Estimates only: a machine-learned model predicted what each named method would give, and no value below is a calculation or measurement. Some random noise has been added.

The pairing energy (isolated neutral defects minus neutral pair, positive if bound) that ML-predicted HSE06 assigns to the S-on-N substitution and Na on the Al sublattice in adjacent positions in the wurtzite AlN lattice is 5.3 eV.
Q: What is the ML-predicted r2SCAN+rVV10 relaxed work of separation (cost per unit area of detaching the film, with the impurity on the more favourable face) for the Ni(111)-on-N-ended ε-Fe2N-type Ta2N(-12-11) interface carrying 1.1e15 atoms/cm² of Mg (remark: this method has passed no lab check, and failed one on pairs that react)? A: about 2.5 J/m².
Going by ML-predicted r2SCAN+rVV10, the relaxed separation energy per unit area for the Ga(010)/TiSi(001) (FeB structure) interface with 2.5e14 F atoms per square centimetre (remark: this method has passed no lab check, and failed one on pairs that react) should be 1.45 J/m2.
Based on ML-predicted HSE06, the neutral binding energy (referenced to the two isolated neutral defects, positive if pairing is favoured) for the nearest-neighbour pair of Ni at an interstitial site and substitutional Bi on the Zn site in zinc-blende ZnTe is estimated at 1.0 eV.
For the relaxed work of separation (cost per unit area of detaching the film, with the impurity on the more favourable face) for a film of Pt(001) on rutile-type RuO2(100) with 6.0 O atoms per square nanometre at the interface (remark: this method has passed no lab check, and failed one on pairs that react), the ML-predicted r2SCAN+rVV10 value is about 2.00 J/m2.
As for the Zn-on-Ge substitution next to a single vanadium interstitial in SiGe (F-43m), the neutral-state binding energy with ML-predicted HSE06 comes out at about 2.2 eV.
For the Cd(0001)/Mo-ended cubic perovskite-type SrMoO3(001) junction incorporating Cl at 1.08 monolayer coverage (remark: this method has passed no lab check, and failed one on pairs that react), the work of separation (relaxed, with the impurity staying on whichever surface gives the lower energy) at the ML-predicted r2SCAN+rVV10 level of theory is 0.78 J/m2.
When Bi on a host lattice site at the interface of amorphous Ga2O3 on Si3Ge(001) (remark: an idealized interface; a learned potential made the glass) is treated with ML-predicted r2SCAN, the dopant segregation energy (best interface site relative to the semiconductor interior, negative if the interface is preferred) is -0.7 eV.
When a single Ta interstitial next to a single Sc interstitial in Si (Fd-3m) is treated with ML-predicted HSE06, the pair dissociation energy (energy needed to split the neutral pair into isolated neutral defects) is 1.4 eV.
We report the ML-predicted HSE06 pairwise binding energy for a vacancy on the O sublattice adjacent to an extra Pd atom between lattice sites in LaAlO3 (remark: all defects neutral) as 3.87 eV.
Entry for a complex of substitutional P on the Ge site and an interstitial Ta atom at nearest-neighbour separation in SiGe: ML-predicted HSE06 pair dissociation energy (energy needed to split the neutral pair into isolated neutral defects) = 0.48 eV.
In ML-predicted r2SCAN, the interfacial dopant segregation energy associated with Sb occupying one Si site at the HfGe/Si(001) interface (remark: an idealized interface) is about -1.3 eV.
The ML-predicted r2SCAN value of the energy of segregation (dopant at the optimal interface site minus dopant in the semiconductor) for AuCu on Si(001) with O at an interstitial site at the interface (remark: an idealized interface) is about -0.58 eV.
